Properties predicted by machine learning for real and hypothetical materials (not calculations):

[ML-r2SCAN+rVV10] C40H24S2 (P-1): hole mass = 5 m_e
[ML-r2SCAN meta-GGA] AlLi4O6Ru (P1): hole mass = 8 m_e
[ML-r2SCAN+rVV10] AuPRbSSe2 (C2/m): hole mass = 0.8 m_e
[ML-r2SCAN meta-GGA] CaCu6K2O18P4 (C2): hole mass = 15 m_e
[ML-r2SCAN meta-GGA] InLa3NiS7 (P6_3): hole mass = 4 m_e
[ML-r2SCAN+rVV10] In13LiS12Se2Sn3 (Cmc2_1): hole mass = 1.7 m_e
[ML-r2SCAN meta-GGA] IrLaMoNbO9Te (P-31c): hole mass = 5 m_e
[ML-r2SCAN+U+rVV10] F7LiO5V4 (P1): hole mass = 8 m_e
[ML-r2SCAN meta-GGA] Ni3S8Ta2 (Pbam): hole mass = 2.1 m_e
[ML-r2SCAN meta-GGA] La2O6U (Immm): hole mass = 2.1 m_e
[ML-r2SCAN, averaged at 300 K, over all directions] Ba2TbSbO6 (Fm-3m): mean hole mass = 2.3 mₑ
[ML-r2SCAN+rVV10] YTe6Pt3I5 (P21/c): hole mass = 1.1 m_e
[ML-r2SCAN+rVV10] Se4SnSr2 (Ama2): hole mass = 1.5 m_e
[ML-r2SCAN meta-GGA] Ca2La6N12Sr2TaV (P2_1): hole mass = 2.4 m_e
[ML-r2SCAN meta-GGA] Ba2F6Hg (Immm): hole mass = 7 m_e
[ML-r2SCAN+U] LaO5Sb2 (Pbam): hole mass = 2.4 m_e